All results below come from a machine-learned surrogate that estimates what the named method would give; none is a calculation or measurement. Some random noise has been added.

ML-DFT-r2SCAN puts the best-site segregation energy for an extra molybdenum atom between lattice sites in the interfacial region of Er₂Pt/Si(001) (remark: an idealized interface) at -2.53 eV.
The ML-DFT-r2SCAN data give the dopant segregation energy (positive if the dopant prefers the semiconductor interior to every interface site) for substitutional beryllium at the plane of contact between Zr₂Si (relaxed from COD 2310931) and SiGe(110) (remark: an idealized interface) as -1.2 eV.
The ML-r²SCAN+rVV10 data give the work of separation for Ag(111) on Hf-terminated aluminium diboride-type HfB₂(0001) with oxygen at a dose of 5.0e14 cm^-2 where the two meet (remark: this method has passed no lab check, and failed one on pairs that react) as 1.72 J/m2.
Applied to sodium at an interstitial site at the junction of La₅Si₃ (relaxed from COD 1531377) and Si(001) (remark: an idealized interface), ML-DFT-r2SCAN gives the solute segregation energy (energy with the dopant at its preferred interface site less that with it in the semiconductor) as -0.5 eV.
According to ML-DFT-HSE06, the complex binding energy (neutral pair from neutral constituents, positive = bound) for Ge on Si's site next to interstitial vanadium in diamond cubic Si (Fd-3m) equals 0.2 eV.
ML-DFT-HSE06 total complex binding energy (summed formation energies of the neutral constituents minus that of the neutral cluster) for a vacancy with three B and one Al on neighbouring lattice sites in Si-I: about 2.65 eV.
ML-DFT-r2SCAN | substitutional tellurium where Ni₄B₃ meets Si(001) (remark: an idealized interface) | segregation energy (energy change on moving the dopant from inside the semiconductor to its most stable interface site) | -1.9 eV
In ML-DFT-HSE06, the binding energy (positive if they attract) (between neutral defects) associated with C on Ge's site next to interstitial Zr in zinc-blende SiGe (F-43m, an ordered alloy) is 0.1 eV.
For boron substituting for Si at the plane of contact between Ni₃Ge and Si(001) (remark: an idealized interface), the segregation energy (energy change on moving the dopant from inside the semiconductor to its most stable interface site) at the ML-DFT-r2SCAN level of theory is -0.8 eV.
For a system consisting of an overlayer of Ta(110) on BaO-terminated cubic perovskite-type BaTiO₃(001) with 6.3 atoms/nm² of hydrogen at the buried interface (remark: this method failed a lab check: a work of adhesion's change between two substrates), the ML-r²SCAN+rVV10 relaxed work of adhesion is 1.0 J/m2.
